# Values estimated by a neural network for real and hypothetical materials

amorphous Si51Zn49 oxide
functional: an ML model of a learned potential
ρ: 3.0 g/cm^3

Mg0.375Zn0.625O/In0.3125Al0.4375Ga0.25N on GaN(0001)
functional: ML-HSE06 + SOC
remark: this method failed a lab check
barrier height for electrons going from the first layer to the second layer: -0.6 eV

BaNb<sub>4</sub>O<sub>6</sub>(100)/BiInO<sub>3</sub>(110) contact
functional: ML-r²SCAN+rVV10 with HSE06 band edges
remark: this method failed a lab check
Schottky barrier Φ<sub>n</sub>: 1.6 eV

O2 Rb1 Sc1 [R-3m, No. 166], Sc–Rb exchange defect, charge: 0
functional: ML-r²SCAN
defect formation energy E<sub>form</sub> of a closely spaced antisite pair: 4.7 eV

In0.1875Ga0.8125Sb/In0.1875Al0.125Ga0.6875Sb on In0.25Al0.75Sb(001)
functional: ML-HSE06 + SOC
remark: this method failed a lab check
barrier height for holes going from the first layer to the second layer: 0.1 eV

Al2 N1 Sc4 [Cmmm, No. 65], neutral N monovacancy (V<sub>N</sub>), N-rich
functional: ML-r²SCAN
formation energy E<sub>f</sub>: 4.7 eV

Au30 Ba10 Hg2 Ir3 Si5 [P4mm, No. 99]
functional: ML-r²SCAN
ω<sub>p</sub>: 3.0 eV

a-Si<sub>0.65</sub>Ca<sub>0.19</sub>Ti<sub>0.16</sub>O<sub>1.81</sub>
functional: ML-r²SCAN
remark: a learned potential made the glass
static dielectric constant: 7.2